Output of a DFT surrogate for possibly hypothetical materials.

When a NbO/Ga$_{2}$AsP(001) stack is calculated with ML-r2SCAN meta-GGA, the interfacial energy per unit area (γ$_{int}$) is -0.27 J/m2.

We ran ML-r2SCAN meta-GGA on a Ni$_{2}$Si/CdS(000$\bar{1}$) stack and found that its interfacial energy per unit area (γ$_{int}$) is 1.39 J/m2.

We ran ML-r2SCAN meta-GGA on a ScGa/ZnS(110) stack and found that its interfacial energy per unit area (γ$_{int}$) is -1.20 J/m2.

When a LaZn$_{5}$/AlP(110) stack is calculated with ML-r2SCAN meta-GGA, the interfacial energy per unit area (γ$_{int}$) is 0.55 J/m2.

When a Ni$_{2}$Si/3C-SiC(001) stack is calculated with ML-r2SCAN meta-GGA, the interfacial energy per unit area (γ$_{int}$) is 1.85 J/m2.

We ran ML-r2SCAN meta-GGA on a HfSi$_{2}$/InAlP$_{2}$(110) stack and found that its interfacial energy per unit area (γ$_{int}$) is 0.53 J/m2.

We ran ML-r2SCAN meta-GGA on a TaGe$_{2}$/CdSe(000$\bar{1}$) stack and found that its interfacial energy per unit area (γ$_{int}$) is 1.11 J/m2.

When an Ir$_{2}$Si/AlAs(001) stack is calculated with ML-r2SCAN meta-GGA, the interfacial energy per unit area (γ$_{int}$) is 0.81 J/m2.

When a Sr/AlGaSb$_{2}$(001) stack is calculated with ML-r2SCAN meta-GGA, the interfacial energy per unit area (γ$_{int}$) is -2.60 J/m2.

We ran ML-r2SCAN meta-GGA on a Ti$_{2}$AlN/Ge(111) stack and found that its interfacial energy per unit area (γ$_{int}$) is -0.57 J/m2.

When a TaS$_{2}$/Si(001) stack, with Zn segregation is calculated with ML-r2SCAN meta-GGA, the interfacial energy per unit area (γ$_{int}$) is 0.55 J/m2.

We ran ML-r2SCAN meta-GGA on an ErSi/F-terminated diamond(111) stack and found that its interfacial energy per unit area (γ$_{int}$) is -5.15 J/m2.

When a Rh$_{2}$Sn/diamond(001) stack is calculated with ML-r2SCAN meta-GGA, the interfacial energy per unit area (γ$_{int}$) is 4.27 J/m2.

When a RhGe/GaP(001) stack is calculated with ML-r2SCAN meta-GGA, the interfacial energy per unit area (γ$_{int}$) is 1.01 J/m2.

When Co on GaN(000-1) is calculated with ML-r2SCAN meta-GGA, the interfacial energy per unit area (γ$_{int}$) is 2.75 J/m2.

When a V$_{2}$Ga$_{5}$/InAlP$_{2}$(110) stack is calculated with ML-r2SCAN meta-GGA, the interfacial energy per unit area (γ$_{int}$) is 1.04 J/m2.